Surrogate-model predictions

surrogate r2SCAN+rVV10 gives Pt(110) [Fm-3m] covered by CoGe2(110) [Cmce] a work of separation of 4.1 J/m².